Approximate values from a learned model for known or invented materials:

ML-r²SCAN predicts that rhombohedral TiNi2Si3 (R-3m) has an imaginary dielectric function ε2(633 nm) of 20.6.
ML-r²SCAN+rVV10 gives Ag3VSe3O (R3m) a hole effective mass along the c axis of 1.14 m₀.
ML-r²SCAN gives tetragonal HfCo2N2 (I4/mmm) an interconnect figure of merit ρλ of 20.4 ×10⁻¹⁶ Ω m².
ML-r²SCAN+rVV10 predicts that rhombohedral Ge6H10C9Cl (R-3) has an E_CB2 − E_CB1 of 0.30 eV.